* hexagonal Ra$_3$Ta$_6$Si$_4$O$_{26}$ [P$\bar{6}$2m], Vac$_{O}$: ML-DD-RSH-CAM (remark: further charges may be stable) transition level above valence band (+1/0) 5.7 eV
* orthorhombic Sr$_2$MgBi$_2$ [Cmc2$_1$], Cu$_{Bi}$: ML-hybrid DFT (HSE06) (remark: further charges may be stable) transition level above valence band (+1/0) 0.1 eV
* CuBeGaSe3 [P21], F on Se's site: ML-r2SCAN+rVV10 with HSE06 band edges (remark: further charges may be stable) transition level above valence band (+1/0) 0.9 eV
* cubic CdTe [F$\bar{4}$3m], Sb$_{Te}$: ML-r2SCAN+rVV10 with HSE06 band edges (remark: further charges may be stable) transition level above valence band (+1/0) 0.1 eV
* tetragonal BaAu$_2$O$_4$ [I4$_1$/a], Vac$_{Au}$: ML-hybrid DFT (HSE06) (remark: further charges may be stable) transition level above valence band (+1/0) 1.0 eV
* orthorhombic MgSe$_2$O$_5$ [Pbcn], H$_{O}$: ML-DD-RSH-CAM (remark: further charges may be stable) transition level above valence band (+1/0) 3.2 eV
* rhombohedral AlGaO$_3$ [R$\bar{3}$], Mn$_{Ga}$: ML-DD-RSH-CAM (remark: further charges may be stable) transition level above valence band (+1/0) 3.0 eV
* orthorhombic YInHfS$_4$ [Cmcm], F$_{S}$: ML-hybrid DFT (HSE06) (remark: further charges may be stable) transition level above valence band (+1/0) 1.4 eV
* triclinic Cd$_{11}$Bi$_4$S$_9$O$_8$ [P$\bar{1}$], O$_{i}$: ML-hybrid DFT (HSE06) (remark: further charges may be stable) transition level above valence band (+1/0) 0.5 eV
* tetragonal Ni$_2$GaAlS$_5$ [P4/nmm], S$_{Ga}$: ML-hybrid DFT (HSE06) (remark: further charges may be stable) transition level above valence band (+1/0) 0.5 eV
* tetragonal Li$_2$CN$_2$ [I4/mmm], H$_{i}$: ML-r2SCAN with HSE06 band edges (remark: further charges may be stable) transition level above valence band (+1/0) 2.6 eV
* monoclinic Li$_2$In$_2$TeSe$_3$ [C2], Sn$_{In}$: ML-DD-RSH-CAM (remark: further charges may be stable) transition level above valence band (+1/0) 2.2 eV